Properties predicted by machine learning for real and hypothetical materials (not simulated directly)

We ran ML-r²SCAN on tetragonal CaLaGe4 in I-4m2 and found that its shear wave velocity is 2.23 km/s. When orthorhombic TaIn3 in Cmcm is calculated with ML-r2SCAN+rVV10, the shear wave velocity is 2.18 km/s. When monoclinic Zr3C2P in C2/c is calculated with ML-r²SCAN, the shear wave velocity is 4.82 km/s. When Y2RuPt3P4 in P-4m2 is calculated with ML-r²SCAN, the shear wave velocity is 2.33 km/s. We ran ML-r²SCAN on hexagonal Zr3NiAu2Cu3 in P-62m and found that its shear wave velocity is 2.18 km/s. When monoclinic Ru2BiSe3 in Pm is calculated with ML-r2SCAN+rVV10, the shear wave velocity is 2.37 km/s. We ran ML-r²SCAN on orthorhombic La14Mn9Ni8Au5 in Pbam and found that its shear wave velocity is 1.79 km/s. When trigonal Bi2Ga2Te5 in P-3m1 is calculated with ML-r2SCAN+rVV10, the shear wave velocity is 1.41 km/s. When orthorhombic SrAg2Al3 in Cmcm is calculated with ML-r²SCAN, the shear wave velocity is 2.84 km/s. When triclinic Nb2CrSe6 in P-1 is calculated with ML-r2SCAN+rVV10, the shear wave velocity is 1.80 km/s. We ran ML-r²SCAN on tetragonal Sc2CoCr3B4 in P-4m2 and found that its shear wave velocity is 4.72 km/s. When C7H4N4O3Zn in P21/c is calculated with ML-r2SCAN+rVV10, the shear wave velocity is 2.21 km/s.